# Neural-network predictions for known or invented materials (not first-principles results)

tetragonal CdCu2SiS4 [I-42m, no. 121], 300 K by ML-r2SCAN meta-GGA => lattice thermal conductivity of a polycrystal with 100 nm grains 2.0 W/(m K)
IrSbS [P213], at 300 K by ML-r2SCAN meta-GGA => lattice thermal conductivity of a polycrystal with 100 nm grains 9 W/(m K)
B4Sb3As [P42/nmc], at 300 K by ML-r2SCAN+rVV10 => lattice thermal conductivity of a polycrystal with 100 nm grains 32 W/(m K)
orthorhombic MgSi2B12 [Pbcm, no. 57], 300 K by ML-r2SCAN meta-GGA => lattice thermal conductivity of a polycrystal with 100 nm grains 11 W/(m K)
monoclinic Mn4PbO8 [C2/m, no. 12], 300 K by ML-r2SCAN meta-GGA => lattice thermal conductivity of a polycrystal with 100 nm grains 5 W/(m K)
trigonal TmKTe2 [P3m1, no. 156], 300 K by ML-r2SCAN+rVV10 => lattice thermal conductivity of a polycrystal with 100 nm grains 1.9 W/(m K)
monoclinic sodium cobalt oxide [C2/m, no. 12], 300 K by ML-r2SCAN+U => lattice thermal conductivity of a polycrystal with 100 nm grains 24 W/(m K)
triclinic RhAlSr2F12 [P-1, no. 2], 300 K by ML-r2SCAN meta-GGA => lattice thermal conductivity of a polycrystal with 100 nm grains 1.1 W/(m K)
monoclinic MoULaO6 [C2/c, no. 15], 300 K by ML-r2SCAN+U => lattice thermal conductivity of a polycrystal with 100 nm grains 2.6 W/(m K)
S2MgSiSe4 [I-42m], at 300 K by ML-r2SCAN meta-GGA => lattice thermal conductivity of a polycrystal with 100 nm grains 1.9 W/(m K)
Be3Zn3In13Cu3S28 [P2/c], at 300 K by ML-r2SCAN+rVV10 => lattice thermal conductivity of a polycrystal with 100 nm grains 1.2 W/(m K)
orthorhombic GaYTe3 [Pnma, no. 62], 300 K by ML-r2SCAN+rVV10 => lattice thermal conductivity of a polycrystal with 100 nm grains 1.3 W/(m K)
Sr2CaBrO2F5 [C2/c], at 300 K by ML-r2SCAN meta-GGA => lattice thermal conductivity of a polycrystal with 100 nm grains 1.5 W/(m K)
tetragonal Au2MgF8 [I-4, no. 82], 300 K by ML-r2SCAN meta-GGA => lattice thermal conductivity of a polycrystal with 100 nm grains 1.4 W/(m K)
rhombohedral CoSiN3O11 [R-3c, no. 167], 300 K by ML-r2SCAN+U => lattice thermal conductivity of a polycrystal with 100 nm grains 2.6 W/(m K)
CaNb2O3(AsO4)2 [C2/c], at 300 K by ML-r2SCAN meta-GGA => lattice thermal conductivity of a polycrystal with 100 nm grains 2.4 W/(m K)
monoclinic La3Te3As5Se6 [Cm, no. 8], 300 K by ML-r2SCAN+rVV10 => lattice thermal conductivity of a polycrystal with 100 nm grains 0.9 W/(m K)
monoclinic WInO4 [C2/c, no. 15], 300 K by ML-r2SCAN+U => lattice thermal conductivity of a polycrystal with 100 nm grains 3.7 W/(m K)
orthorhombic MoFe2S4 [Pnma, no. 62], 300 K by ML-r2SCAN+U => lattice thermal conductivity of a polycrystal with 100 nm grains 2.8 W/(m K)
cubic YCa3P3 [P213, no. 198], 300 K by ML-r2SCAN meta-GGA => lattice thermal conductivity of a polycrystal with 100 nm grains 1.8 W/(m K)
Sr3InIrO6 [R-3c], at 300 K by ML-r2SCAN meta-GGA => lattice thermal conductivity of a polycrystal with 100 nm grains 4.0 W/(m K)
monoclinic AlGaY2O6 [C2/m, no. 12], 300 K by ML-r2SCAN meta-GGA => lattice thermal conductivity of a polycrystal with 100 nm grains 5 W/(m K)
rhombohedral Al7Te10 [R32, no. 155], 300 K by ML-r2SCAN+rVV10 => lattice thermal conductivity of a polycrystal with 100 nm grains 0.9 W/(m K)
InMgO3 [P-1], at 300 K by ML-r2SCAN+U => lattice thermal conductivity of a polycrystal with 100 nm grains 5 W/(m K)
RbCa2Mo2ReO12 [C2/c], at 300 K by ML-r2SCAN meta-GGA => lattice thermal conductivity of a polycrystal with 100 nm grains 1.0 W/(m K)
cubic arsenic(III) oxide [I213, no. 199], 300 K by ML-r2SCAN meta-GGA => lattice thermal conductivity of a polycrystal with 100 nm grains 0.9 W/(m K)
Fe2CO4 [I41/a], at 300 K by ML-r2SCAN+U => lattice thermal conductivity of a polycrystal with 100 nm grains 4.1 W/(m K)
cubic BeMg3S4 [P-43m, no. 215], 300 K by ML-r2SCAN+rVV10 => lattice thermal conductivity of a polycrystal with 100 nm grains 13 W/(m K)
Li2AlHO2 [P-3m1], at 300 K by ML-r2SCAN meta-GGA => lattice thermal conductivity of a polycrystal with 100 nm grains 13 W/(m K)
trigonal strontium nickel niobate [P-3m1, no. 164], 300 K by ML-r2SCAN+U => lattice thermal conductivity of a polycrystal with 100 nm grains 3.0 W/(m K)
trigonal Bi2Sn2Ba [P-3m1, no. 164], 300 K by ML-r2SCAN+rVV10 => lattice thermal conductivity of a polycrystal with 100 nm grains 2.1 W/(m K)